BaLa on amorphous SiO2
functional: ML-r²SCAN
remark: a learned potential made the glass
rigid work of separation: 2.84 J/m2

In3Cd on amorphous HfO2
functional: ML-r²SCAN
remark: a learned potential made the glass
rigid work of separation: 0.49 J/m2

La3Mg on amorphous HfSiO4
functional: ML-r²SCAN
remark: a learned potential made the glass
rigid work of separation: 2.61 J/m2

W3Pb/ZrO2 interface
functional: ML-r²SCAN
remark: a learned potential made the glass
rigid work of separation: 0.55 J/m2

crystalline Hf3Au/HfO2 interface
functional: ML-r²SCAN
remark: a learned potential made the glass
rigid work of separation: 3.88 J/m2

Cd3Nb/HfO2 interface
functional: ML-r²SCAN
remark: a learned potential made the glass
rigid work of separation: 0.80 J/m2

CdNi on amorphous ZrO2
functional: ML-r²SCAN
remark: a learned potential made the glass
rigid work of separation: 0.67 J/m2

Co3Zr on amorphous HfO2 with 2 O/nm² between them
functional: ML-r²SCAN
remark: a learned potential made the glass
rigid work of separation: 3.42 J/m2

crystalline Ir3Cu/Al2O3 interface, with 4.5 interfacial O atoms per nm²
functional: ML-r²SCAN
remark: a learned potential made the glass
rigid work of separation: 1.49 J/m2

crystalline Mo3Ta/HfO2 interface
functional: ML-r²SCAN
remark: a learned potential made the glass
rigid work of separation: 2.77 J/m2

LaSb/HfO2 interface
functional: ML-r²SCAN
remark: a learned potential made the glass
rigid work of separation: 2.03 J/m2

crystalline Pt3Tc/Al2O3 interface, with 7 interfacial O atoms per nm²
functional: ML-r²SCAN
remark: a learned potential made the glass
rigid work of separation: 1.72 J/m2

crystalline Ta3HfC4/HfO2 interface
functional: ML-r²SCAN
remark: a learned potential made the glass
rigid work of separation: 2.02 J/m2

AlPb/SiO2 interface
functional: ML-r²SCAN
remark: a learned potential made the glass
rigid work of separation: 0.13 J/m2

crystalline CrWN2 on amorphous HfSiO4
functional: ML-r²SCAN
remark: a learned potential made the glass
rigid work of separation: 1.54 J/m2

crystalline W3YN4/ZrO2 interface, with 2 interfacial O atoms per nm²
functional: ML-r²SCAN
remark: a learned potential made the glass
rigid work of separation: 3.70 J/m2

IrSc/ZrO2 interface
functional: ML-r²SCAN
remark: a learned potential made the glass
rigid work of separation: 3.91 J/m2

Ti3Rh/Al2O3 interface
functional: ML-r²SCAN
remark: a learned potential made the glass
rigid work of separation: 3.52 J/m2

crystalline Pt3NbAg4/ZrO2 interface
functional: ML-r²SCAN
remark: a learned potential made the glass
rigid work of separation: 1.77 J/m2

crystalline Ta3TiN4 on amorphous ZrO2
functional: ML-r²SCAN
remark: a learned potential made the glass
rigid work of separation: 1.92 J/m2

Sn3Co/HfO2 interface
functional: ML-r²SCAN
remark: a learned potential made the glass
rigid work of separation: 0.37 J/m2

crystalline V3WN4/HfO2 interface
functional: ML-r²SCAN
remark: a learned potential made the glass
rigid work of separation: 2.00 J/m2

Ca3Ti/HfO2 interface
functional: ML-r²SCAN
remark: a learned potential made the glass
rigid work of separation: 3.11 J/m2

AlZn/Al2O3 interface
functional: ML-r²SCAN
remark: a learned potential made the glass
rigid work of separation: 1.41 J/m2